Values estimated by a neural network for materials that may not exist (not simulated directly):

Calculations on Pr2CuGa7 intermetallic [No. 99] with ML-DFT (r2SCAN) (remark: 4f levels left out) yield an estimated energy band gap of 0.00 eV.

Calculations on β-Al0.5Lu0.25Ga1.25O3/β-Al0.75In0.5Ga0.75O3 grown on β-In0.25Ga1.75O3(010) with an ML model of a dielectric-dependent hybrid+SOC (remark: this method failed a lab check) yield an electron barrier from β-Al0.5Lu0.25Ga1.25O3 into β-Al0.75In0.5Ga0.75O3 of -0.59 eV.

Calculations on the (1 1 2) surface plane of barium mercury oxide (BaHgO2) [No. 140] with ML-DFT (r2SCAN) yield an ionization energy of 4.83 eV.

With ML-HSE06+SOC, we obtain for ZnCdSe (6.25% Zn)/In0.5625Al0.4375As0.5625P0.4375 grown on Zn0.125Mg0.875Se(110) (remark: this method failed a lab check) an electron barrier from Zn0.0625Cd0.9375Se into In0.5625Al0.4375As0.5625P0.4375 of 0.59 eV.